Machine-learning estimates, not calculations

When Hf3Al3C5(0001) covered by Pd(110) is calculated with surrogate r²SCAN+rVV10, the work of separation is 4.6 J/m².
When CuPd(110)/Ti-terminated Ti2GaC(0001) (211 MAX type) is calculated with surrogate r²SCAN+rVV10 (remark: this method has passed no lab check, and failed one on pairs that react), the work of separation is 4.7 J/m².